At the ML-r²SCAN+rVV10 with HSE06 band edges level, a S vacancy (V_S) in trigonal Ce2TeS2 (P-3m1, #164) (at the allowed chemical potentials that minimize its formation energy) (remark: further charges may be stable) shows a formation energy (EF = Eg/2) of 0.77 eV. At the ML-r²SCAN with HSE06 band edges level, a native Zn interstitial (Zn_i) in monoclinic Zn3NiO4 (Cm, #8) (at the allowed chemical potentials that minimize its formation energy) (remark: further charges may be stable) shows a formation energy (EF = Eg/2) of 1.69 eV. At the ML-r²SCAN+rVV10 with HSE06 band edges level, Ti on the Ge site (Ti_Ge) in monoclinic ordered GeTe0.5Se0.5 (Pm, #6) (at the allowed chemical potentials that minimize its formation energy) (remark: further charges may be stable) shows a formation energy (EF = Eg/2) of 1.20 eV. According to ML-r²SCAN with HSE06 band edges, a Sr vacancy (Vac_Sr) in orthorhombic SrVO5PoF (Pbca, #61) (at the allowed chemical potentials that minimize its formation energy) (remark: further charges may be stable) has a formation energy (EF = Eg/2) of 1.86 eV. According to ML-r²SCAN with HSE06 band edges, a Bi vacancy (V_Bi) in cubic Bi9Al3As4P8 (P-43m, #215) (at the allowed chemical potentials that minimize its formation energy) (remark: further charges may be stable) has a formation energy (EF = Eg/2) of 1.63 eV. At the ML-r²SCAN+rVV10 with HSE06 band edges level, Cu on the Sn site (Cu_Sn) in orthorhombic SnNa2Se2S (Cmc21, #36) (at the allowed chemical potentials that minimize its formation energy) (remark: further charges may be stable) shows a formation energy (EF = Eg/2) of 1.38 eV. According to ML-r²SCAN+rVV10 with HSE06 band edges, N on the Te site (N_Te) in tetragonal Ga2Te5 (digallium pentatelluride) (I4/m, #87) (at the allowed chemical potentials that minimize its formation energy) (remark: further charges may be stable) has a formation energy (EF = Eg/2) of 2.62 eV. At the ML model of the study of a defect (r²SCAN, against HSE06's band edges) level, vanadium on the Ge site in monoclinic BeGeGaP (Cc, #9) (remark: further charges may be stable) shows a defect formation energy E_f (EF at midgap, most favorable chemical potentials) of 2.08 eV. At the ML model of the study of a defect (r²SCAN+rVV10, against HSE06's band edges) level, Li at an interstitial site (Li_i) in tetragonal Bi2OTe2 (P4/nmm, #129) (remark: further charges may be stable) shows a defect formation energy E_f (EF at midgap, most favorable chemical potentials) of 0.82 eV. At the ML-r²SCAN with HSE06 band edges level, Au at an interstitial site (Au_i) in monoclinic WScN3 (P21/m, #11) (at the allowed chemical potentials that minimize its formation energy) (remark: further charges may be stable) shows a formation energy (EF = Eg/2) of 2.44 eV. According to ML-r²SCAN+rVV10 with HSE06 band edges, C on P's site in Na4CuAgP2 (C2/m) (in the growth that favours it most) (remark: further charges may be stable) has a formation energy (EF = Eg/2) of 3.68 eV. At the ML-r²SCAN with HSE06 band edges level, N on the P site (N_P) in hexagonal CuCaP (P63/mmc, #194) (at the allowed chemical potentials that minimize its formation energy) (remark: further charges may be stable) shows a formation energy (EF = Eg/2) of 2.07 eV. At the ML model of the study of a defect (r²SCAN+rVV10, against HSE06's band edges) level, As on the Se site (As_Se) in orthorhombic ordered GeTe0.25Se0.75 (Pmn21, #31) (remark: further charges may be stable) shows a defect formation energy E_f (EF at midgap, most favorable chemical potentials) of 0.09 eV. At the ML-r²SCAN+rVV10 with HSE06 band edges level, Li on the Cd site (Li_Cd) in monoclinic InCdAgSe3 (Cm, #8) (at the allowed chemical potentials that minimize its formation energy) (remark: further charges may be stable) shows a formation energy (EF = Eg/2) of 0.30 eV. At the ML-r²SCAN with HSE06 band edges level, N on the O site (N_O) in trigonal BiB2O4F (P32, #145) (at the allowed chemical potentials that minimize its formation energy) (remark: further charges may be stable) shows a formation energy (EF = Eg/2) of 1.97 eV. At the ML-r²SCAN with HSE06 band edges level, a vanadium-on-Bi antisite defect in tetragonal BiVO4 (bismuth vanadium tetraoxide) (I41/a, #88) (at the allowed chemical potentials that minimize its formation energy) (remark: further charges may be stable) shows a formation energy (EF = Eg/2) of 1.85 eV. At the ML-r²SCAN with HSE06 band edges level, interstitial Ca in CaTaNiAsO7 (I41/amd) (in the growth that favours it most) (remark: further charges may be stable) shows a formation energy (EF = Eg/2) of 4.37 eV. According to an ML model of the study of a defect (r²SCAN, against HSE06's band edges), interstitial Mn in Be2Si2AsP3 (C2) (remark: further charges may be stable) has a defect formation energy E_f (EF at midgap, most favorable chemical potentials) of 2.50 eV. According to ML-r²SCAN+rVV10 with HSE06 band edges, Li on the Hg site (Li_Hg) in triclinic Al4Si2HgTe10 (P-1, #2) (at the allowed chemical potentials that minimize its formation energy) (remark: further charges may be stable) has a formation energy (EF = Eg/2) of 0.26 eV. According to ML-r²SCAN with HSE06 band edges, F on the Se site (F_Se) in orthorhombic Bi2BaSe6 (Cmce, #64) (at the allowed chemical potentials that minimize its formation energy) (remark: further charges may be stable) has a formation energy (EF = Eg/2) of 0.88 eV. At the ML-r²SCAN with HSE06 band edges level, N on the As site (N_As) in tetragonal ZnAs4 (P41212, #92) (at the allowed chemical potentials that minimize its formation energy) (remark: further charges may be stable) shows a formation energy (EF = Eg/2) of 2.17 eV. According to ML-r²SCAN with HSE06 band edges, Te on the Sb site (Te_Sb) in tetragonal GaNi2Ti2Sb (I-42d, #122) (at the allowed chemical potentials that minimize its formation energy) (remark: further charges may be stable) has a formation energy (EF = Eg/2) of -0.05 eV. At the ML-r²SCAN+rVV10 with HSE06 band edges level, H at an interstitial site (H_i) in trigonal ordered MgSe0.5Te0.5 (P3m1, #156) (at the allowed chemical potentials that minimize its formation energy) (remark: further charges may be stable) shows a formation energy (EF = Eg/2) of 1.77 eV. According to ML-r²SCAN with HSE06 band edges, Sc vacancy in CuMgScSe3 (P21/m) (in the growth that favours it most) (remark: further charges may be stable) has a formation energy (EF = Eg/2) of 0.71 eV.